These calculated values have been blurred a little, so none is exact

| formula | space group | system | theory | remark | result |
|---|---|---|---|---|---|
| zinc-blende SiGe | F-43m | single Si vacancy paired with Sb at a site normally held by Si at nearest-neighbour distance, an ordered alloy | approximate HSE06 | Sb_Si–v_Si(-1) can rearrange into a lower defect; Sb_Si–v_Si can rearrange into a lower defect | binding energy (attraction positive) for Sb_Si(+1) + v_Si(-2) → Sb_Si–v_Si(-1) 0.54 eV |
| In0.5Ga0.5As, with In and Ga in alternate (001) planes (the real alloy is mostly random) | - | 1NN complex of a vacancy on the Ga sublattice with S on the As sublattice | approximate HSE06 | S_As–v_Ga(0) may not be converged; v_Ga can rearrange into a lower defect | pair binding energy for a Fermi level at the valence band's top 0.9 eV |